Formula  Symmetry  Functional  Result
OsPd5B4  C2/m  ML-DFT (r2SCAN)  states at the Fermi level 0.282 per eV per atom
Sc8Cu3Sb3Ru10Rh4  P1  ML-DFT (r2SCAN)  bulk over shear modulus 2.30
AlGa4  I4/mmm  ML-DFT (r2SCAN)  interband ε2 (1.5 eV) 55.6
CoLa2O4  Cmce  ML-DFT (r2SCAN)  ionic permittivity 32.6